{"formula": "iron trialuminide", "sg": "P4/mmm, tetragonal", "case": "neutral aluminum monovacancy (V_Al), Al-rich", "xc": "ML-r2SCAN", "energy of formation [eV]": 1.36}